Surrogate-model predictions

cubic CdTe, interstitial N next to interstitial K (N_i–K_i) | ML-estimated hybrid DFT (HSE06) (remark: shallow levels aren't counted) | E(2+/+) - E_VBM: 0.11 eV
β-Si3N4 (space group P63/m), Sb on Si's site next to interstitial C | ML-estimated hybrid DFT (HSE06) | binding energy (neutral pair from neutral constituents, positive means attraction): 2.04 eV
wurtzite BeO, vacancy-assisted diffusion of substitutional La on Be sites, 1- charge state | estimated DFT (r2SCAN) | migration barrier: 2.64 eV
C (space group Fd-3m), As migration by the interstitial mechanism, diamond-cubic, charge 0 | ML-predicted DFT (r2SCAN) | migration barrier: 4.42 eV